Crystal  Space group  System  Functional  Result
CsKGeSe$_{3}$  C2/m, no. 12  -  ML-r2SCAN+SOC  linear spin-splitting coefficient for holes 0.0000 eV Å
Nb2PdIn  Fm-3m  -  ML-DFT (r2SCAN)  mass density 9.6 g cm⁻³
BaScSn  P4/nmm, no. 129  -  ML-DFT (r2SCAN)  characteristic Debye temperature Θ 210 K
LaSc$_{4}$Sn$_{2}$  P4$_{2}$/mnm, no. 136  -  ML-DFT (r2SCAN)  mean atomic volume 26.0 Å3/atom
K3YSc2S6  C2/m  -  ML-r2SCAN+rVV10  mass density 2.85 g cm⁻³
GaLuTi$_{2}$O$_{8}$  F222, no. 22  -  ML-r2SCAN+U  predicted direct band gap deformation potential ∂E$_{g}$,dir/∂ln V -1.38 eV
LaPdCrGa$_{2}$  Pmm2, no. 25  -  ML-DFT (r2SCAN)  plasmonic quality factor −ε$_{1}$/ε$_{2}$ at 633 nm 0.09
MnIn$_{2}$F$_{4}$  I4/mmm, no. 139  -  ML-DFT (r2SCAN)  VB1–VB2 splitting 0.138 eV
SrLaPt  Pmmn, no. 59  -  ML-r2SCAN+rVV10  mean atomic volume 35.4 Å3/atom
Sc$_{2}$BiSe  Pbcm, no. 57  -  ML-r2SCAN+rVV10  R(633 nm) 38.5 %
SrPd2SiP  I4mm  -  ML-DFT (r2SCAN)  ΔH$_{f}$ (incl. SOC) -0.87 eV atom⁻¹
Co$_{2}$Ga$_{2}$O$_{5}$  P6$_{3}$, no. 173  at 300 K  ML-r2SCAN+U  anharmonic linewidth/frequency (heat-capacity-weighted, %) 1.51
RaAlIO$_{6}$  P312, no. 149  -  ML-DFT (r2SCAN)  E$_{coh}$ (SOC) 4.47 eV atom⁻¹
Sr2Ca3Mg21Al3Pd6  P1  -  ML-DFT (r2SCAN)  imaginary part of the interband dielectric function at 1.5 eV 20.3
AlGeSbO$_{6}$  P4$_{2}$nm, no. 102  at 300 K  ML-r2SCAN+U  lattice thermal conductivity at a grain size of 100 nm 14.8 W m⁻¹ K⁻¹
Mg$_{7}$MnSi$_{4}$O$_{16}$  P$\bar{1}$, no. 2  -  ML-r2SCAN+U  mean atomic volume 10.3 Å3/atom
Sr2OTe  P4/mnc  at 300 K  ML-r2SCAN+rVV10  lattice thermal conductivity at a grain size of 100 nm 3.12 W m⁻¹ K⁻¹
Y$_{3}$MnN$_{3}$  Cmcm, no. 63  -  ML-DFT (r2SCAN)  mass density 5.72 g cm⁻³
Ca3SrSb2O9  P-3m1  -  ML-hybrid DFT (HSE06)  predicted band gap including spin-orbit coupling 3.42 eV
Cs$_{2}$TiO$_{3}$  Cmce, no. 64  -  ML-DFT (r2SCAN)  Θ$_{D}$ from the first moment of the phonon DOS 504 K
Mg$_{5}$GaRuPt$_{3}$  Pm, no. 6  -  ML-DFT (r2SCAN)  maximum Drude plasma frequency 5.03 eV
Ca$_{3}$PS$_{4}$  Pnma, no. 62  -  ML-r2SCAN+SOC  conduction-band spin-splitting coefficient α 0.0000 eV Å
Ta$_{4}$GaC$_{2}$P  P$\bar{6}$m2, no. 187  -  ML-DFT (r2SCAN)  universal anisotropy factor A$_{U}$ 0.45
Mg8Ni2Au  C2/m  -  ML-DFT (r2SCAN)  σ$_{abs}$/V for a small spherical nanoparticle in water at λ = 700–1350 nm 3.82 μm²/μm³
Cs$_{2}$Pd$_{3}$S$_{4}$  Fmmm, no. 69  -  ML-r2SCAN and r2SCAN+rVV10  refractive index n 2.45
Ba2SeO  I41/amd  -  ML-r2SCAN+rVV10  mass density 5.28 g cm⁻³
Ti$_{2}$AgHg$_{4}$PO$_{12}$  P1, no. 1  -  ML-DFT (r2SCAN)  universal anisotropy factor A$_{U}$ 2.62
Ge3PSe4  Imm2  -  ML-r2SCAN+rVV10  imaginary part of the interband dielectric function at 1.5 eV 22.9
Li$_{2}$Al$_{2}$TeSe$_{3}$  C2, no. 5  -  ML-r2SCAN+rVV10 and r2SCAN  average longitudinal optical (LO) phonon energy 44.2 meV
CuZn(110) on PtCoO2(01−12) (delafossite structure)  -  -  ML-r2SCAN+rVV10  interfacial spacing d 1.75 Å
Cu$_{2}$MnGeTe$_{2}$S$_{2}$  C2, no. 5  at 300 K  ML-DFT (r2SCAN)  tunnelling contribution as a percentage of thermal conductivity 1.9
Li$_{4}$CoO$_{3}$  Cc, no. 9  -  ML-DFT (r2SCAN)  cohesive energy per atom 4.21 eV atom⁻¹